Estimates from a network trained on simulations for materials that may not exist.

According to ML-DFT (r2SCAN), a (0001)-oriented surface of Y₄N₃Br [P3m1] has a surface energy of 0.47 J/m^2.